Estimates, from a fitted model

# ML-estimated Debye temperature [K]; ML-estimated heat of formation [eV/atom]; ML-estimated elastic modulus [GPa]; ML-estimated volume per atom [Å³]; ML-estimated bulk modulus K [GPa]
Tb₃AlP₄, 354 -1.47 120 21.8 89
ZnSiFe₂As₂, 369 -0.27 150 15.28 113
CuIr₂Te₃.₈₄S₀.₁₆, 159 -0.27 65 23.0 82
Zr₂Ni₀.₂Fe₀.₈, 249 -0.22 75 18.94 105
Ti₃Fe₇, 490 -0.25 220 12.77 189
Ni₀.₀₃₇₅Co₀.₀₁₂₅SnTe₃, 154 -0.17 35 32.4 27.6
Ta₃Si, 283 -0.35 270 16.65 210
InSiIr, 284 -0.46 160 17.31 158
Sn₀.₃₁In₀.₆₉Te, 167 -0.37 43 31.4 30.7
Cr₀.₆Ru₀.₄, 457 0.03 250 12.85 232
Cr₂H₁₄C₆Bi₂N₄O₇, 280 -0.58 34 11.15 23.4
AuSe₃, 163 0.02 38 24.3 29.4
Y₆Cd₈Hg₂S₁₉, 232 -1.38 60 24.0 60
Nb7Ga8Ni3, 418 -0.42 240 15.17 170
ZrCu₂Al, 344 -0.40 150 14.94 125
Zr₅Cd₃, 262 -0.17 110 22.1 90
Sr₅Ga₄Bi₅, 172 -0.68 54 31.5 37.9
NiAlPd₂, 346 -0.57 180 13.41 172
CsNi₂O₂, 220 -1.18 55 18.13 44.5
CaGe₃Pt (No. 107), 263 -0.59 80 19.64 93
FeAs2Te, 280 -0.21 120 20.2 67
Ti0.89Ga0.11O2, 683 -3.16 230 10.80 201
Mg₂.₉₉Hg₀.₀₁Sb₀.₄₉₇₅Bi₁.₄₉₂₅Te₀.₀₁, 181 -0.37 36 27.3 40.8
CaPt₃B, 262 -0.73 170 15.35 166